crystal  space group  functional  remark  result
PdPb$_{2}$ on top of AlGaN$_{2}$ (0001)  -  ML-r²SCAN with HSE06 band edges  this method failed a lab check  Schottky barrier to the conduction band 1.51 eV
Cs2MoO4  Pnma  ML-r²SCAN  -  hole effective mass 13.1 m0
In$_{0.5625}$Al$_{0.4375}$As/In$_{0.5625}$Al$_{0.4375}$As$_{0.75}$Sb$_{0.25}$ heterojunction, coherently strained to (001)-oriented InP  -  ML-HSE06 + SOC  this method failed a lab check  barrier height for holes going from In$_{0.5625}$Al$_{0.4375}$As to In$_{0.5625}$Al$_{0.4375}$As$_{0.75}$Sb$_{0.25}$ -0.39 eV
VON  P21/c  ML-r²SCAN, quasi-harmonic to first order  -  average linear CTE at 300 K (r2SCAN) 6.9 10⁻⁶/K